Machine-learning estimates, not calculations

formula & space group & system & method & binding energy (positive if they attract) (N_O(-1) + Mn_i(-1) → N_O–Mn_i(-2)) [eV] \\
\hline
monoclinic HfO2 & P2_1/c & Mn–N defect pair (Mn_i–N_O) & ML-predicted hybrid DFT (HSE06) & -0.03 \\